Estimates for ideal, clean interfaces

crystal  method  work of separation W_sep [J/m²]
CrO2 (100) [P42/mnm]/Zr2Se (100) [Pnnm] interface  ML-predicted r2SCAN+rVV10  2.5
SnTe (110) [Fm-3m]/YScO3 (100) [Pnma] interface  ML-predicted r2SCAN+rVV10  0.7